Output of a DFT surrogate for materials that may not exist (not calculations)

N in Ru at 600 K by ML-DFT-r2SCAN -> free energy of segregation to grain boundaries -1.14 eV